Ca3YAl4 (P4/mmm) by ML-r²SCAN => plasma frequency 4.6 eV